The (110) face of tetragonal Pd₄CO (space group I4₁md) was studied in ML-r2SCAN meta-GGA, where its γ_surf equals 1.14 J m⁻².
The (100) face of triclinic Mn₃Al₃Si₂ (space group P1̄) was studied in ML-r2SCAN meta-GGA, where its γ_surf equals 1.48 J m⁻².
The (110) surface of MnPtGe (space group F-43m) was studied in ML-r2SCAN meta-GGA, where its γ_surf equals 1.30 J m⁻².
The (01-12) surface of In2Ce5N3 (space group R-3m) was studied in ML-r2SCAN meta-GGA, where its γ_surf equals 0.89 J m⁻².